Estimates for ideal, clean interfaces

Q: What does ML-predicted r2SCAN+rVV10 give for P4/mmm FePt(101) on Fd-3m ZrMo2(100)?
A: The interfacial work of separation is 3.82 J/m².

Task: estimate the ML-predicted r2SCAN+rVV10 result for the Ta2C(0001) (P-3m1)/PtSn2(111) (Fm-3m) interface.
Answer: interfacial work of separation 2.71 J/m²

Task: estimate the ML-predicted r2SCAN+rVV10 result for Pm-3n W(100) on Pnnm NiSb2(010).
Answer: interfacial work of separation 3.22 J/m²

Task: estimate the ML-predicted r2SCAN+rVV10 result for the interface between La(001) and TiO2(101) (rutile type) (remark: this method failed a lab check: a work of adhesion's change between two substrates).
Answer: interfacial work of separation 2.2 J/m²

Task: estimate the ML-predicted r2SCAN+rVV10 result for the CoPt(100) (P4/mmm)/Al2O3(100) (C2/m) interface (remark: this method failed a lab check: work of separation).
Answer: interfacial work of separation 0.79 J/m²

Task: estimate the ML-predicted r2SCAN+rVV10 result for the Ti3Al(0001) (P63/mmc)/Ba2SnO4(001) (I4/mmm) interface (remark: this method failed a lab check: work of separation).
Answer: interfacial work of separation 1.25 J/m²

Q: What does ML-predicted r2SCAN+rVV10 give for the Mo2N(001) (I41/amd)/NbRuSb(110) (F-43m) interface (remark: this method failed a lab check: work of separation)?
A: The interfacial work of separation is 3.01 J/m².

Q: What does ML-predicted r2SCAN+rVV10 give for the LaRh2(100) (Fd-3m)/BiOCl(001) (P4/nmm) interface (remark: this method failed a lab check: work of separation)?
A: The interfacial work of separation is 0.94 J/m².

Q: What does ML-predicted r2SCAN+rVV10 give for the V3B2(100) (P4/mbm)/Hf5Te4(110) (I4/m) interface?
A: The interfacial work of separation is 2.44 J/m².

Task: estimate the ML-predicted r2SCAN+rVV10 result for the K2MgH4(001) (I4/mmm)/Mg2NF(001) (I41/amd) interface.
Answer: interfacial work of separation 0.82 J/m²

Q: What does ML-predicted r2SCAN+rVV10 give for the Nb2O5(100) (C2/c)/NaBiO3(0001) (R-3) interface?
A: The interfacial work of separation is 0.38 J/m².

Task: estimate the ML-predicted r2SCAN+rVV10 result for the Co2FeAl(100) (Fm-3m)/Sr3V2O8(0001) (R-3m) interface (remark: this method failed a lab check: work of separation).
Answer: interfacial work of separation 0.9 J/m²

Task: estimate the ML-predicted r2SCAN+rVV10 result for the Ti2AlC(0001) (P63/mmc)/MgO(100) (Fm-3m) interface (remark: this method failed a lab check: work of separation).
Answer: interfacial work of separation 0.95 J/m²

Task: estimate the ML-predicted r2SCAN+rVV10 result for Cmcm ZrGe2(010) on P-43m Cu3TaS4(100) (remark: this method failed a lab check: work of separation).
Answer: interfacial work of separation 1.43 J/m²

Q: What does ML-predicted r2SCAN+rVV10 give for the SrCN2(01-12) (R-3m)/Si2CN4(100) (Aea2) interface?
A: The interfacial work of separation is 0.94 J/m².

Q: What does ML-predicted r2SCAN+rVV10 give for the LaPd3(111) (Pm-3m)/HfSe3(001) (P21/m) interface (remark: this method failed a lab check: work of separation)?
A: The interfacial work of separation is 1.43 J/m².